Machine-learning estimates, not calculations

Crystal, Functional, Remark, Work of separation [J/m²]
Sr3P4(010) covered by HoMg(110), ML-estimated r2SCAN+rVV10, this method failed a lab check: work of separation, 1.5
C2/m Ni3Sn4(20-1) on P63/mmc MnTe(0001), ML-estimated r2SCAN+rVV10, this method failed a lab check: work of separation, 1.3
Na2S(111) covered by Pr2O2Se(0001), ML-estimated r2SCAN+rVV10, -, 0.4
I4/mmm Ba2ZnN2(001) on P21/c NdS2(010), ML-estimated r2SCAN+rVV10, -, 1.1
PdCoO2(01-15) covered by PrCd(111), ML-estimated r2SCAN+rVV10, -, 3.9
ZnO2H2(010) covered by TaSi2(0001), ML-estimated r2SCAN+rVV10, this method failed a lab check: work of separation, 1.7
Ru4Si3(001) covered by Zr2Si(101), ML-estimated r2SCAN+rVV10, -, 3.9
CuScO2(10-10) covered by MgPd(110), ML-estimated r2SCAN+rVV10, this method failed a lab check: work of separation, 1.3